Estimates, from a fitted model

Table. ML-estimated hardness H [GPa].
V0.81B2Cr0.19, 23.8
WB₄.₁F₀.₁, 35.2
Si₃Yb₅, 3.79
ZnC₂N₂Se₂, 2.04
Ni₅O₂ (nickel oxide), 4.95
Nb₂CuSi₄ (niobium copper silicide), 9.4
Tm₂CdSi₂ (thulium cadmium silicide), 5.8
Cs₃SiS₄, 0.96
CeO (cerium monoxide), 6.4
GaMo₄Nd₈ intermetallic, 2.50
Ta₀.₉₉Re₀.₀₁ intermetallic, 1.22
As₂LaMn₂, 2.99
Ti₀.₉Pt₁.₁ intermetallic, 5.6
GaW2, 8.4
Li₄HfGe₂ (lithium hafnium germanide), 3.44
Nb₀.₇Hf₀.₃ intermetallic, 2.70
Rb₆InTe₁₄P₃, 1.05
YO6, 2.75
Zn₀.₇Ni₀.₃As (zinc nickel arsenide), 4.33
PrLi₂Si₂ (praseodymium lithium silicide), 4.93
Ta0.95Re0.05, 2.56
Hf₀.₇V₀.₃B₂ (hafnium vanadium boride), 24.3
Fe₀.₅₇Co₀.₄₃B (iron cobalt boride), 14.2
Mo₂ScAlC₂ (molybdenum scandium aluminum carbide), 5.3